Estimates from a network trained on simulations for materials that may not exist (not calculations):

ML-r2SCAN+D4 predicts that Ta2As in P4/nmm has a total DOS at the Fermi energy of 0.481 per eV per atom.
ML-HSE06+SOC predicts that an In0.5Ga0.5P/ZnS0.5625Te0.4375 heterostructure, strained to GaAs (001) has a predicted band gap Eg of In0.5Ga0.5P of 1.95 eV.
ML-r2SCAN meta-GGA predicts that Ca6Bi2Ga12S27 in R3 has a dE_g/dP of 12 meV/GPa.
ML-r2SCAN+rVV10 predicts that Hf2Ti4CN2 in Pm has an average elastic wave velocity vm of 4.17 km/s.